Estimates for ideal, clean interfaces

orthorhombic Sr2In2O5 (100)/orthorhombic LaAsTe (101) was studied in ML-r2SCAN+rVV10, where its work of separation equals 1.38 J/m2.
Cmcm Gd3NbO7(100) on P21/m HfSe3(001) was studied in ML-r2SCAN+rVV10, where its work of separation equals 0.79 J/m2.
Within ML-r2SCAN+rVV10, Pm-3m CsAu(110) on F-43m CuI(110) is found to have a work of separation of 0.43 J/m2.
Within ML-r2SCAN+rVV10, cubic indium arsenide (111)A/rhombohedral bismuth telluride (0001) is found to have a work of separation of 0.47 J/m2.
hexagonal strontium (0001)/hexagonal molybdenum mononitride (10-11) was studied in ML-r2SCAN+rVV10, where its work of separation equals 2.31 J/m2.
Within ML-r2SCAN+rVV10, Pm-3m TiIr3(110) on Fdd2 Sr3P4(010) (remark: this method failed a lab check: work of separation) is found to have a work of separation of 3.23 J/m2.
copper (111) deposited on titanium disilicide (111) (C54 structure) was studied in ML-r2SCAN+rVV10 (remark: this method has passed no lab check, and failed one on pairs that react), where its work of separation equals 2.81 J/m2.
yttrium (0001) deposited on Sc-ended scandium diboride (0001) (aluminium diboride structure) was studied in ML-r2SCAN+rVV10 (remark: this method has passed no lab check, and failed one on pairs that react), where its work of separation equals 2.37 J/m2.
cerium (001) deposited on sodium fluoride (001) (rock salt structure) was studied in ML-r2SCAN+rVV10 (remark: this method failed a lab check: a work of adhesion's change between two substrates), where its work of separation equals 0.51 J/m2.
Within ML-r2SCAN+rVV10, Fm-3m BaS(100) on R-3m RbErO2(0001) is found to have a work of separation of 0.16 J/m2.
P4/mmm NbRu(110) on P4/mmm MnIr(110) was studied in ML-r2SCAN+rVV10, where its work of separation equals 4.8 J/m2.
Within ML-r2SCAN+rVV10, P-6m2 MoC(10-10) on Pm-3m MgAu(100) is found to have a work of separation of 2.9 J/m2.